These calculated values have been blurred a little, so none is exact

When the nearest-neighbour configuration of the O interstitial and an empty Si lattice site in silicon is calculated with approximate HSE06, the binding energy with the Fermi level at mid-gap is 1.97 eV.

We ran approximate HSE06 on substitutional B on the C sublattice next to a C vacancy in 3C-SiC and found that its binding energy in the neutral charge state is 1.82 eV.

We ran approximate HSE06 on the Si_Hf substitutional defect as a nearest neighbour of N at a site normally held by O in ferroelectric orthorhombic HfO2 and found that its neutral complex dissociation energy is 0.54 eV.

We ran approximate HSE06 on the F_O-La_Zr complex in zircon, ZrSiO4 and found that its binding energy (positive if they attract) (F_O(+1) + La_Zr(-1) → F_O–La_Zr(0)) is 0.48 eV.

When Al on Zr's site next to Al on Zr's site in HfZrO4 in Pc (an ordered alloy) is calculated with approximate HSE06 (remark: the host may rearrange around Al_Zr–Al_Zr(0); the host may rearrange around Al_Zr(+1)), the binding energy (positive if they attract) (Fermi level at the host's own trapped hole's level) is 0.7 eV.

We ran approximate HSE06 on a single As atom replacing Ga immediately neighbouring the Ga-on-As substitution in zinc-blende GaAs and found that its binding energy of the 0 complex is 2.05 eV.

We ran approximate HSE06 on the Ge_Al-V_Al pair in α-Al2O3 (remark: Ge_Al–v_Al can rearrange into a lower defect; v_Al can rearrange into a lower defect) and found that its binding energy of the neutral pair is 5.73 eV.

When the nearest-neighbour pair of one O atom in place of a host N atom and the Li_Ga substitutional defect in wurtzite GaN is calculated with approximate HSE06, the stabilization energy of the pair in Li_Ga(-2) + O_N(+1) → Li_Ga–O_N(-1) is 1.76 eV.

When a Ge_Si substitution next to a K_i interstitial in α-quartz SiO2 is calculated with approximate HSE06, the binding energy in the neutral charge state is 1.87 eV.

We ran approximate HSE06 on Nb at a site normally held by Zr in the first coordination shell of Hf on the Zr sublattice in monoclinic ZrO2 and found that its complex binding energy with E_F at mid-gap is -0.4 eV.

We ran approximate HSE06 on the nearest-neighbour pair of Zn substituting for In and Zn on the In sublattice in bixbyite In2O3 in Ia-3 and found that its charge-neutral pair binding energy is 1.27 eV.

When a nearest-neighbor pair of a H_i interstitial and substitutional sodium on the zinc sublattice in sphalerite (ZnS) is calculated with approximate HSE06, the binding energy associated with Na_Zn(-1) + H_i(-1) → Na_Zn–H_i(-2) is -0.29 eV.